Machine-learning estimates, not calculations

silicon, Cl_i-Cr_i complex; ML-predicted HSE06 (remark: shallow levels aren't counted); ε(+1/0) referenced to the valence band edge: 0.99 eV
molybdenite (MoS2) (P63/mmc), Be atom occupying a Mo site paired with Se in place of one S atom; estimated HSE06 (remark: shallow levels aren't counted); (0/-1) level measured from the valence band maximum: 0.34 eV
monoclinic ZrO2, Ni interstitial defect adjacent to a vanadium interstitial defect; estimated HSE06 (remark: shallow levels aren't counted); (6+/5+) thermodynamic transition level above the valence band edge: 0.35 eV
α-quartz SiO2, Lu atom occupying a Si site beside substitutional Fe on the Si sublattice; estimated HSE06 (remark: shallow levels aren't counted); transition level for +2/+1 relative to the VBM: 0.07 eV
rutile SnO2, first-neighbour pair formed by Be substituting for Sn and the P_Sn substitutional defect; ML-HSE06 (remark: shallow levels aren't counted); 0/-1 level, VBM-referenced: 1.28 eV
c-BN, Ta on B's site next to interstitial Cu; ML-estimated HSE06 (remark: shallow levels aren't counted); location of ε(+1/0) above the valence band edge: 4.25 eV
bixbyite Sc2O3, Al_Sc-Mn_i complex; ML-predicted HSE06 (remark: shallow levels aren't counted); E(+2/+1) − E_VBM: 2.85 eV
α-Al2O3 (R-3c), As_O-Mg_Al pair; ML-predicted HSE06 (remark: shallow levels aren't counted); transition level above valence band (+4/+3): 1.05 eV
In0.5Ga0.5As, with In and Ga in alternate (001) planes (the real alloy is mostly random), substitutional Zn on the Ga site and Mn substituting for In on neighbouring sites; ML-HSE06 (remark: shallow levels aren't counted); thermodynamic 0/-1 level above the valence band: 0.07 eV
cubic GaAs, complex of As at a Ga site and an extra, interstitial Na atom; ML-predicted HSE06 (remark: shallow levels aren't counted); transition level above valence band (+1/-1): 1.32 eV
wurtzite BeO, single Cl atom replacing O and P on the O sublattice on neighbouring sites; ML-predicted HSE06 (remark: shallow levels aren't counted); +4/+3 charge-state transition energy above the VBM: 0.59 eV
4H-SiC, substitutional Te on the Si site paired with Be on the C sublattice at nearest-neighbour distance; surrogate HSE06 (remark: shallow levels aren't counted); location of ε(+1/0) above the valence band edge: 0.58 eV
monoclinic HfO2 (P21/c), substitutional Ta on the Hf sublattice paired with a Cr_i interstitial; ML-HSE06 (remark: shallow levels aren't counted); ε(+4/+3) − E_V: 1.87 eV
C-type Y2O3, interstitial Ni next to interstitial O; ML-HSE06 (remark: shallow levels aren't counted); transition level above valence band (+3/+2): 0.51 eV
crystalline InGaZnO4, with Ga and Zn ordered in rows, Na_Ga-Na_Zn complex; estimated HSE06 (remark: shallow levels aren't counted); energy of the -1/-2 transition above the valence band top: 1.24 eV
rhombohedral perovskite LaAlO3, Li replacing an Al atom beside a C atom occupying an O site; surrogate HSE06 (remark: shallow levels aren't counted); transition level above valence band (+2/0): 3.05 eV
cubic ZnSe, N_i defect as a nearest neighbour of O at a site normally held by Se; ML-estimated HSE06 (remark: shallow levels aren't counted); ε(0/-1) referenced to the valence band edge: 1.05 eV
bixbyite In2O3, Nb on In's site next to interstitial Cr; ML-predicted HSE06 (remark: shallow levels aren't counted); ε(+2/+1) referenced to the valence band edge: 2.55 eV
bulk 2H-WSe2, nearest-neighbour pair of substitutional Mg on the W site and an extra W atom between lattice sites; ML-estimated HSE06 (remark: shallow levels aren't counted); ε(-1/-2) referenced to the valence band edge: 1.32 eV
HfZrO4 (Pc), Hf vacancy beside In on the Zr site, an ordered alloy; surrogate HSE06 (remark: shallow levels aren't counted); energy of the -1/-2 transition above the valence band top: 1.86 eV
wurtzite GaN (P63mc), Y on Ga's site next to interstitial O; surrogate HSE06 (remark: shallow levels aren't counted); ε(0/-2) above the valence band maximum: 2.45 eV
Cu2O (Pn-3m), Nb on Cu's site next to interstitial vanadium (V, which isn't a vacancy); ML-estimated HSE06 (remark: shallow levels aren't counted); ε(3+/2+) − E_v: 0.18 eV
zinc-blende ZnTe, Mg occupying one Zn site directly beside Nb substituting for Zn; ML-predicted HSE06 (remark: shallow levels aren't counted); +1/0 level relative to the VBM: 1.3 eV
B4 ZnO, C replacing an O atom next to a Se_O substitution; ML-predicted HSE06 (remark: shallow levels aren't counted); E(0/-1) − E_VBM: 2.21 eV
wurtzite AlN, complex of Ge replacing an Al atom and P substituting for Al; estimated HSE06 (remark: shallow levels aren't counted); (+1/-1) level measured from the valence band maximum: 4.35 eV
SiGe, ordered as zinc blende (the real alloy is random), nearest-neighbour pair of H at an interstitial site and N occupying one Ge site; estimated HSE06 (remark: shallow levels aren't counted); location of ε(0/-1) above the valence band edge: 1.04 eV
diamond (C), Cr interstitial in the first coordination shell of O on the C sublattice; ML-estimated HSE06 (remark: shallow levels aren't counted); ε(+2/+1) − E_V: 0.52 eV
fluorite CeO2, fluorine interstitial beside a N_O substitution; estimated HSE06 (remark: shallow levels aren't counted); thermodynamic +3/+2 level above the valence band: 1.59 eV
ZrSiO4 (I41/amd), nearest-neighbour pair of one Se atom in place of a host O atom and Ga on the Si sublattice; estimated HSE06 (remark: shallow levels aren't counted); location of ε(+3/+2) above the valence band edge: 0.62 eV
quartz-type GeO2, fluorine substituting for oxygen next to magnesium at a germanium site; estimated HSE06 (remark: shallow levels aren't counted); position of the +2/+1 level above the VBM: 0.28 eV
zinc-blende GaP (F-43m), vacancy on the P sublattice and the Cl_i defect on neighbouring sites; ML-predicted HSE06 (remark: shallow levels aren't counted); ε(+2/+1) − E_V: 0.71 eV
litharge-type SnO, substitutional Si on the Sn site and B occupying one Sn site on neighbouring sites; ML-predicted HSE06 (remark: shallow levels aren't counted); ε(+1/0) − E_V: 0.43 eV